Estimates, from a fitted model

# ML-estimated formation enthalpy [eV/atom]; ML-estimated Debye temperature [kelvin]; ML-estimated thermal conductivity κ [W/mK]
Tb8Se9: -2.1 210 17.6
RbBeBiAs2O8: -1.8 310 1.28
Ba2HoNi3O7: -2.3 360 3.04
MgCrSnO4F: -2.5 560 5.3
tetragonal K2CuCl4 (P4/mmm, No. 123): -1.6 190 1.33
Sr3Sb2S6: -1.4 240 1.08
CsN2Ti: -1.1 320 4.99
Rb2GeCl6: -1.7 170 0.91
CsAuBr4: -0.9 97 0.391
MgWSe4: -0.66 200 1.91
gallium suboxide: -1.1 330 17.5
Cs4Gd2HgBr3Cl9: -2.2 140 0.484
TlLiS: -0.8 160 1.03
tetragonal ErBrO (P4/nmm, No. 129): -3.3 230 3.56
OBrN: 0.08 150 2.28
Gd4SiO8: -3.7 400 2.21
Tm2Ta: -0.01 200 11.8
CoS3Rh: -0.55 400 6.5
Mo2IrO6: -1.6 460 11.6
Rb2NaGdScCl9: -2.4 200 0.83
Cd2Ru6: 0.22 320 19.7
CeSeF: -3.2 300 2.47
NaBaVS4 (Pna21): -1.5 220 1.04
Ni0.4Rh0.6: 0.01 450 81
Ho4InSi: -0.58 240 1.35
As2LaMoP: -0.9 320 5.4
TaSi0.0996C0.8964: -0.69 520 23.0
Li2ZnBiF7: -2.7 340 1.10
AgCu3Ir2: 0.09 310 59
molybdenum monocarbide: -0.19 760 130
C10Li: -0.02 800 110
LaTlAu: -0.67 170 9.6